Estimates for ideal, clean interfaces

ML-r2SCAN+rVV10 run on Pm-3m ScPt3(110) on Pnma K2SO4(100) (remark: this method failed a lab check: work of separation) finished: ideal work of separation = 0.73 J/m²
ML-r2SCAN+rVV10 run on film of rhombohedral InSe(0001) on trigonal Ac₂O₃(0001) finished: ideal work of separation = 0.82 J/m²
ML-r2SCAN+rVV10 run on film of hexagonal MoC(11-20) on cubic BaSnO₃(100) (remark: this method failed a lab check: work of separation) finished: ideal work of separation = 2.45 J/m²
ML-r2SCAN+rVV10 run on film of orthorhombic BaAg₂(121) on fcc Au(111) finished: ideal work of separation = 1.9 J/m²
ML-r2SCAN+rVV10 run on film of C15 HfMo₂(100) on bcc Ta(110) finished: ideal work of separation = 4.53 J/m²
ML-r2SCAN+rVV10 run on Pt(111) on B-ended HfB2(0001) (aluminium diboride structure) (remark: this method has passed no lab check, and failed one on pairs that react) finished: ideal work of separation = 4.52 J/m²
ML-r2SCAN+rVV10 run on film of hexagonal Ti(0001) on cubic YB₆(111) finished: ideal work of separation = 4.42 J/m²
ML-r2SCAN+rVV10 run on film of hexagonal MoTe₂(0001) on rhombohedral KErS₂(0001) finished: ideal work of separation = 0.22 J/m²
ML-r2SCAN+rVV10 run on film of cubic BaNbO₃(100) on cubic ScPd₃(100) finished: ideal work of separation = 2.5 J/m²
ML-r2SCAN+rVV10 run on film of L12 VRh₃(111) on fluorite-type HgF₂(100) (remark: this method failed a lab check: work of separation) finished: ideal work of separation = 2.72 J/m²
ML-r2SCAN+rVV10 run on film of bcc Ta(100) on orthorhombic YF₃(010) (remark: this method failed a lab check: work of separation) finished: ideal work of separation = 0.87 J/m²
ML-r2SCAN+rVV10 run on film of tetragonal HfO₂(001) on orthorhombic Au₂O₃(010) finished: ideal work of separation = 2.35 J/m²
ML-r2SCAN+rVV10 run on film of rhombohedral CaPtF₆(11-20) on rhombohedral CaPdF₆(11-20) finished: ideal work of separation = 1.2 J/m²
ML-r2SCAN+rVV10 run on Pnma GdGaO3(110) on R-3m Sr3P2O8(0001) finished: ideal work of separation = 1.58 J/m²
ML-r2SCAN+rVV10 run on film of cubic Ir(100) on cubic SnF₃(100) (remark: this method failed a lab check: work of separation) finished: ideal work of separation = 0.73 J/m²
ML-r2SCAN+rVV10 run on P21/m Ta2Se3(10-1) on I4/mcm CoSn2(100) finished: ideal work of separation = 0.58 J/m²
ML-r2SCAN+rVV10 run on film of cubic ScSb(100) on orthorhombic PbZrO₃(001) (remark: this method failed a lab check: work of separation) finished: ideal work of separation = 1.28 J/m²
ML-r2SCAN+rVV10 run on film of rhombohedral SrSn₂As₂(0001) on trigonal ZrS₂(0001) (remark: this method failed a lab check: work of separation) finished: ideal work of separation = 0.35 J/m²
ML-r2SCAN+rVV10 run on film of rhombohedral Ni₃C(10-14) on orthorhombic TlI(010) (remark: this method failed a lab check: work of separation) finished: ideal work of separation = 1.42 J/m²
ML-r2SCAN+rVV10 run on film of hexagonal WSe₂(0001) on olivine-type BeAl₂O₄(100) finished: ideal work of separation = 0.53 J/m²
ML-r2SCAN+rVV10 run on film of tetragonal RbAgO(101) on 1:2 ordered perovskite Ba₃MgNb₂O₉(0001) finished: ideal work of separation = 0.96 J/m²
ML-r2SCAN+rVV10 run on film of cubic Tl₂PtCl₆(111) on tetragonal Ba₂HfS₄(001) finished: ideal work of separation = 0.42 J/m²
ML-r2SCAN+rVV10 run on I-42d AgGaS2(101) on R-3m SrCN2(11-20) finished: ideal work of separation = 0.92 J/m²
ML-r2SCAN+rVV10 run on film of ilmenite-type CaSnO₃(10-14) on orthorhombic BaTiO₃(010) finished: ideal work of separation = 1.66 J/m²